{"formula": "La₇Co₂Zn intermetallic", "sg": "P2/m", "xc": "ML-DFT (r2SCAN)", "ωp [eV]": 2.1}